Machine-learning estimates, not calculations

Task: estimate the surrogate HSE06 result for the vacancy-nitrogen pair (Va(O)–N(O)) in monoclinic hafnium oxide [P2₁/c, no. 14] (remark: shallow levels aren't counted).
Answer: E(1+/0) - E_VBM 4.04 eV

Q: What does estimated HSE06 give for the magnesium-lutetium pair (Mg(Si)–Lu(Si)) in β-silicon nitride (remark: shallow levels aren't counted)?
A: The E(1+/0) - E_VBM is 0.35 eV.

Q: What does ML-HSE06 give for B on Zn's site next to C on Te's site in ZnTe [F-43m] (remark: shallow levels aren't counted)?
A: The E(1+/1−) - E_VBM is 0.04 eV.

Task: estimate the ML-estimated HSE06 result for the tin-scandium pair (Sn(Ce)–Sc(Ce)) in fluorite ceria (remark: shallow levels aren't counted).
Answer: E(1−/2−) - E_VBM 3.34 eV